ML-r2SCAN+rVV10 predicts that Al4TeSe5 (P21/m) has an E_f of -0.87 eV/atom. ML-r2SCAN+rVV10 predicts that monoclinic Fe6Ge7Se6S14 (Cc, monoclinic) has a modulus of rigidity (G) of 16.0 GPa.